Surrogate-model predictions

- Immm Na2PtO2(001) on P42/nmc HfO2(100): ML-r2SCAN+rVV10 work of separation W_sep 1.06 J/m²
- bcc sodium(100) with an α-Ti₃AlC₂(0001) overlayer: ML-r2SCAN+rVV10 work of separation W_sep 1.21 J/m²
- fcc rhodium(100) with a hexagonal iron monostannide (20-21) overlayer: ML-r2SCAN+rVV10 work of separation W_sep 3.68 J/m²
- cubic strontium sulfide (100) with a L10 NbIr(101) overlayer: ML-r2SCAN+rVV10 (remark: this method failed a lab check: work of separation) work of separation W_sep 1.14 J/m²